formula & symmetry & theory & ε$_2$ at 1.25 eV excluding the intraband (Drude) term \\
\hline
MgVRuIn & F$\bar{4}$3m & ML-r2SCAN & 37 \\
ScTi3Zn5Cu15Ge16 & P4/mmm & ML-r2SCAN & 41 \\
Ag$_2$Nb$_3$S$_3$ & C2 & ML-r2SCAN+rVV10 & 17 \\
OLa3 & C2/c & ML-r2SCAN & 33 \\
Y5Ta3Zn5AgRh6 & I4/mcm & ML-r2SCAN & 29 \\
Ho$_{18}$As$_2$P$_{12}$N & Cmcm & ML-r2SCAN+rVV10 & 8 \\
HfMgZn$_2$CuSn$_2$Au & P2/m & ML-r2SCAN & 34 \\
Pt$_5$BeGe$_2$ & Pbam & ML-r2SCAN & 26 \\